Machine-learning estimates, not calculations

At the ML-HSE06 level, the W_Al substitutional defect and Hf substituting for Al on neighbouring sites in α-Al2O3 shows a E_B (neutral) of 1.75 eV.
According to surrogate HSE06, a nearest-neighbor pair of a K_i interstitial and substitutional Ti on the Hf sublattice in m-HfO2 has a binding energy of the pair in charge state +2 of 0.36 eV.
According to ML-HSE06, a complex of a V_N vacancy and a Na_i interstitial in wurtzite GaN has a binding energy (positive if they attract) (Fermi level at mid-gap) of -0.14 eV.
At the ML-estimated HSE06 level, the N_O-Co_i pair in β-Ga2O3 shows a binding energy (positive if they attract) (N_O(+1) + Co_i(+2) → N_O–Co_i(+3)) of -0.46 eV.
According to estimated HSE06, an extra, interstitial hydrogen atom beside a strontium atom occupying a silicon site in alpha-quartz SiO2 (P3221) has an energy lowering upon pairing, Sr_Si(-2) + H_i(-1) → Sr_Si–H_i(-3) of -0.98 eV.
At the ML-predicted HSE06 level, C on the Zr site paired with Mg at a Zr site in monoclinic ZrO2 shows a fixed-charge binding energy for C_Zr(0) + Mg_Zr(-2) → C_Zr–Mg_Zr(-2) of 0.62 eV.
According to surrogate HSE06, Sc on Al's site next to Si on N's site in wurtzite AlN has a binding energy (attraction positive) for Sc_Al(0) + Si_N(+1) → Sc_Al–Si_N(+1) of 0.22 eV.
At the surrogate HSE06 level, the first-neighbour pair formed by one P atom in place of a host Ge atom and substitutional Pt on the Ge site in diamond-cubic Ge shows a binding energy (positive if they attract) (Fermi level at the valence band's top) of 0.35 eV.
At the ML-predicted HSE06 level, Sb occupying one Ge site adjacent to a single Cl interstitial in rutile GeO2 (P42/mnm) shows a binding energy of the complex formed via Sb_Ge(+1) + Cl_i(+1) → Sb_Ge–Cl_i(+2) of -0.41 eV.
At the estimated HSE06 level, Se on Si's site next to interstitial vanadium (V, which isn't a vacancy) in diamond cubic Si (Fd-3m) shows a pair binding energy (p-type limit, EF = Ev, energy released on pairing) of -0.53 eV.
At the estimated HSE06 level, a complex of Si in place of one S atom and substitutional Zr on the Zn sublattice in sphalerite (ZnS) shows a complex binding energy, Si_S(-2) + Zr_Zn(+2) → Si_S–Zr_Zn(0) of 2.44 eV.
At the estimated HSE06 level, one B atom in place of a host C atom with a single F interstitial as its nearest neighbour in diamond shows a binding energy associated with B_C(-1) + F_i(-1) → B_C–F_i(-2) of -1.4 eV.